Estimated by a model fitted to DFT

At the ML-HSE06 level, the nearest-neighbour configuration of the P_C substitutional defect and Li at an interstitial site in 4H-SiC shows an energy gain upon P_C(+1) + Li_i(-1) → P_C–Li_i(0) of 0.9 eV.

At the surrogate HSE06 level, one Ga atom in place of a host Sn atom immediately neighbouring substitutional Si on the Sn site in rutile SnO2 (P42/mnm) (remark: shallow levels aren't counted) shows a transition level above valence band (+1/0) of 0.53 eV.

At the ML-HSE06 level, La in interstitial configuration [+3] in SnO (P4/nmm) (tetragonal) shows a diffusion barrier of 1.13 eV.

According to estimated HSE06, the C_Si-Nb_Si pair in beta-Si3N4 (P63/m) (remark: shallow levels aren't counted) has a ε(0/-1) above the valence band maximum of 3.51 eV.